Q: What does ML-r²SCAN+U give for a neutral O vacancy in BaMn2(VO4)2 in R-3?
A: The net magnetic moment of the vacancy supercell relative to the pristine supercell is 0.05 Bohr magnetons.

Task: estimate the ML-r2SCAN meta-GGA result for a neutral Ag vacancy in Ag2HfSe3 in Cmc21.
Answer: net magnetic moment of the vacancy supercell relative to the pristine supercell 0.00 Bohr magnetons

Q: What does ML-r2SCAN meta-GGA give for a neutral Zr vacancy in Ca2Zr3ScIn4Ni8 in P-3m1?
A: The net magnetic moment of the vacancy supercell relative to the pristine supercell is 0.01 Bohr magnetons.

Task: estimate the ML-r²SCAN+rVV10 result for a neutral Ag vacancy in NaAgSb2S4 in I-4, #82.
Answer: net magnetic moment of the vacancy supercell relative to the pristine supercell 0.00 Bohr magnetons

Task: estimate the ML-r2SCAN meta-GGA result for a neutral S vacancy in Zn3GeSeS3 in R3m, #160.
Answer: net magnetic moment of the vacancy supercell relative to the pristine supercell 0.00 Bohr magnetons

Task: estimate the ML-r²SCAN+rVV10 result for a neutral Te vacancy in K2Pb2Te3 in C2/c, #15.
Answer: net magnetic moment of the vacancy supercell relative to the pristine supercell 0.00 Bohr magnetons

Task: estimate the ML-r²SCAN+rVV10 result for a neutral In vacancy in InSnSF in I-42d, #122.
Answer: net magnetic moment of the vacancy supercell relative to the pristine supercell 0.00 Bohr magnetons

Task: estimate the ML-r²SCAN+rVV10 result for a neutral S vacancy in RbTlS in P3m1, #156.
Answer: net magnetic moment of the vacancy supercell relative to the pristine supercell 0.00 Bohr magnetons

Task: estimate the ML-r²SCAN+rVV10 result for a neutral Sb vacancy in KSbS3 in Pca2_1, #29.
Answer: net magnetic moment of the vacancy supercell relative to the pristine supercell 0.99 Bohr magnetons

Q: What does ML-r2SCAN meta-GGA give for a neutral Zn vacancy in Sr2IrZn in P2_1/m, #11?
A: The net magnetic moment of the vacancy supercell relative to the pristine supercell is 0.00 Bohr magnetons.

Q: What does ML-r²SCAN+rVV10 give for a neutral Tc vacancy in Tl2ReTcS4 in R-3?
A: The net magnetic moment of the vacancy supercell relative to the pristine supercell is 0.75 Bohr magnetons.

Task: estimate the ML-HSE06+D3 result for a neutral S vacancy in ordered MoSe0.5S1.5 in P3m1, #156.
Answer: net magnetic moment of the vacancy supercell relative to the pristine supercell 0.00 Bohr magnetons

Q: What does ML-r2SCAN meta-GGA give for a neutral O vacancy in ZnZrO3 in R3m, #160?
A: The net magnetic moment of the vacancy supercell relative to the pristine supercell is 0.00 Bohr magnetons.

Q: What does ML-r2SCAN meta-GGA give for a neutral N vacancy in ordered Li2MgHf0.5Zr1.5N4 in R-3m, #166?
A: The net magnetic moment of the vacancy supercell relative to the pristine supercell is 0.00 Bohr magnetons.

Q: What does ML-r²SCANh give for a neutral Fe vacancy in FeBe2H6 in R-3?
A: The net magnetic moment of the vacancy supercell relative to the pristine supercell is 0.02 Bohr magnetons.

Q: What does ML-r2SCAN meta-GGA give for a neutral O vacancy in RhSbO4 in Cmmm, #65?
A: The net magnetic moment of the vacancy supercell relative to the pristine supercell is 0.00 Bohr magnetons.